# Properties predicted by machine learning for known or invented materials (not first-principles results)

With ML-r2SCAN+D4, we obtain for CTeO (Pnnn, #48) an enthalpy of formation of -0.25 eV per atom.

Calculations on the hafnium titanium sulfide HfTi2S3 (P-62m, #189) with ML-r²SCAN yield an enthalpy of formation of -1.65 eV per atom.